Estimates, from a fitted model

Columns: ML-estimated polycrystalline bulk modulus [GPa]; ML-estimated formation energy [eV/atom]; ML-estimated total thermal conductivity [W/(m K)]; ML-estimated highest phonon frequency [cm⁻¹]; ML-estimated characteristic Debye temperature [K]
Lu3KSb3O3 is 63, -2.2, 10.1, 520, 207
ReEuO3 is 180, -2.4, 4.64, 590, 404
SiNi0.08Rh0.92 [Fm-3m] is 210, -0.75, 5.8, 430, 458
Rh3N [Pnma] is 270, 0.12, 19.5, 580, 399
Fe2EuTe4 is 30, -0.63, 1.52, 230, 167
HfCl2 (hafnium dichloride) is 46, -1.8, 7.7, 330, 236
Zr0.8Ni2Sn2.2 is 130, -0.48, 16.7, 270, 319
Yb0.97Lu0.03 is 17, -0.04, 1.41, 120, 115
NTiZr2O6 [C2/c] is 180, -3.1, 2.43, 920, 523
Zr3RbSi3SbO14 is 110, -3.1, 2.03, 1100, 479
Na0.94PmK0.06Pt4 [F-43m] is 160, -0.75, 14.6, 250, 254
LiS3 is 20, -0.59, 2.32, 540, 289
Y0.16Fe0.84HO2 is 140, -1.7, 4.67, 1800, 555
Nd0.8Sm0.2 is 34, -0.05, 9.1, 120, 159
Rb2SeBr6 is 16, -1.0, 0.56, 220, 138
TaFeAs3Au3O16 is 51, -1.3, 3.67, 940, 264
ZrBPt [Pnma] is 230, -1.0, 12.5, 600, 366
Nb2MgBa3Te9 is 34, -1.1, 0.498, 270, 167
Bi2Sr3I3F9 is 38, -2.8, 0.74, 400, 197
V2GaC is 190, -0.49, 31.2, 680, 592
Ge5S4 is 29, -0.30, 1.82, 340, 262
RbEu0.98Bi0.02O2 is 76, -2.7, 2.95, 470, 292
TiW2O8 is 79, -2.5, 3.70, 1000, 336
Cs2IrBr6 is 12, -1.2, 0.58, 230, 106